Surrogate-model predictions

Task: estimate the estimated r2SCAN+rVV10 result for a MoSe2(0001) (P63/mmc)/Sr2NBr(0001) (R-3m) stack.
Answer: work of separation 0.2 J/m2

Q: What does estimated r2SCAN+rVV10 give for a HfRu(100) (Pm-3m)/Ag2BaS2(0001) (P-3m1) stack (remark: this method failed a lab check: work of separation)?
A: The work of separation is 2 J/m2.

Q: What does estimated r2SCAN+rVV10 give for P21/m MoTe2(001) on P6422 TaSi2(0001)?
A: The work of separation is 1.1 J/m2.

Q: What does estimated r2SCAN+rVV10 give for Pm-3m ScPt3(110) on P63/mmc PtSn(10-10)?
A: The work of separation is 3.2 J/m2.

Task: estimate the estimated r2SCAN+rVV10 result for Pm-3m YZn(110) on P63/mmc Mg(10-10).
Answer: work of separation 1.9 J/m2

Q: What does estimated r2SCAN+rVV10 give for a ZnCr2O4(100) (Fd-3m)/LaAsTe(001) (Pnma) stack?
A: The work of separation is 1.8 J/m2.

Q: What does estimated r2SCAN+rVV10 give for Fm-3m Al(100) on P-4m2 InGaAs2(001) [zincblende (100)] (remark: this method failed a lab check: work of separation)?
A: The work of separation is 1.1 J/m2.

Q: What does estimated r2SCAN+rVV10 give for a Ta(110) (Im-3m)/ZnAs(001) (Pbca) stack (remark: this method failed a lab check: work of separation)?
A: The work of separation is 2.7 J/m2.

Task: estimate the estimated r2SCAN+rVV10 result for I4/mmm TiH2(112) on Fm-3m Au(111).
Answer: work of separation 2.3 J/m2

Task: estimate the estimated r2SCAN+rVV10 result for a Li(100) (Im-3m)/Ar(100) (Fm-3m) stack (remark: this method failed a lab check: work of separation).
Answer: work of separation 0.1 J/m2

Task: estimate the estimated r2SCAN+rVV10 result for Im-3m Fe(111) on Pm-3m LaPb3(111).
Answer: work of separation 2.2 J/m2

Task: estimate the estimated r2SCAN+rVV10 result for a Cu2MgSiSe4(010) (Pmn21)/MgI2(01-11) (P-3m1) stack.
Answer: work of separation 0.3 J/m2

Task: estimate the estimated r2SCAN+rVV10 result for a FeRh(110) (Pm-3m)/Nb(110) (Im-3m) stack.
Answer: work of separation 4.1 J/m2

Q: What does estimated r2SCAN+rVV10 give for a LaCd(111) (Pm-3m)/NbN(10-10) (P-6m2) stack?
A: The work of separation is 2.1 J/m2.

Q: What does estimated r2SCAN+rVV10 give for F-43m NiMnSb(100) on R-3m TlErS2(0001) (remark: this method failed a lab check: work of separation)?
A: The work of separation is 0.9 J/m2.

Task: estimate the estimated r2SCAN+rVV10 result for a ZrSiS(001) (P4/nmm)/WB(001) (I41/amd) stack.
Answer: work of separation 0.9 J/m2

Task: estimate the estimated r2SCAN+rVV10 result for a TiPtGe(100) (F-43m)/TlInSe2(211) (I4/mcm) stack.
Answer: work of separation 1.3 J/m2

Q: What does estimated r2SCAN+rVV10 give for a Mo2GaC(10-10) (P63/mmc)/Zn2SnO4(001) (Imma) [spinel (100)] stack (remark: this method failed a lab check: work of separation)?
A: The work of separation is 1.4 J/m2.

Task: estimate the estimated r2SCAN+rVV10 result for a Si3N4(0001) (P63/m)/MgBr2(0001) (P-3m1) stack.
Answer: work of separation 0.3 J/m2

Task: estimate the estimated r2SCAN+rVV10 result for a Bi(0001) (R-3m)/Ge4As2Te7(0001) (R-3m) stack (remark: this method failed a lab check: work of separation).
Answer: work of separation 0.3 J/m2

Q: What does estimated r2SCAN+rVV10 give for Pm-3m YPd3(111) on P63/mmc BaAgSb(0001) (remark: this method failed a lab check: work of separation)?
A: The work of separation is 0.8 J/m2.

Task: estimate the estimated r2SCAN+rVV10 result for a LaCd(100) (Pm-3m)/RbHoS2(11-20) (R-3m) stack (remark: this method failed a lab check: work of separation).
Answer: work of separation 1.2 J/m2

Q: What does estimated r2SCAN+rVV10 give for a MgH2(101) (P42/mnm)/Ga2O3(10-11) (R-3c) stack?
A: The work of separation is 2.2 J/m2.

Q: What does estimated r2SCAN+rVV10 give for I4/m Ti4O5(100) on P63/mmc Ti2AlC(0001)?
A: The work of separation is 3.1 J/m2.

Q: What does estimated r2SCAN+rVV10 give for a Co2FeAl(110) (Fm-3m)/LaCuO3(11-20) (R-3c) stack?
A: The work of separation is 3.2 J/m2.

Q: What does estimated r2SCAN+rVV10 give for a CoGa(110) (Pm-3m)/RuIn3(101) (P42/mnm) stack (remark: this method failed a lab check: work of separation)?
A: The work of separation is 2.4 J/m2.

Q: What does estimated r2SCAN+rVV10 give for TiSi2(010) (C54 type) covered by CuZn(110) (remark: this method has passed no lab check, and failed one on pairs that react)?
A: The work of separation is 2.6 J/m2.

Q: What does estimated r2SCAN+rVV10 give for P4/mbm Ta3B2(100) on I4/mmm TiH2(112)?
A: The work of separation is 3.3 J/m2.

Task: estimate the estimated r2SCAN+rVV10 result for a Co2AlSi2(11-20) (P-3m1)/TiO2(110) (P42/mnm) stack (remark: this method failed a lab check: work of separation).
Answer: work of separation 1.3 J/m2

Q: What does estimated r2SCAN+rVV10 give for a Zr2InN(0001) (P63/mmc)/V3B2(201) (P4/mbm) stack?
A: The work of separation is 4.4 J/m2.

Task: estimate the estimated r2SCAN+rVV10 result for a CaAg(010) (Cmcm)/SrZrN2(10-14) (R-3m) stack (remark: this method failed a lab check: work of separation).
Answer: work of separation 0.7 J/m2

Q: What does estimated r2SCAN+rVV10 give for a BaSnO3(100) (Pm-3m)/PbBi2S4(001) (Pnma) stack?
A: The work of separation is 1 J/m2.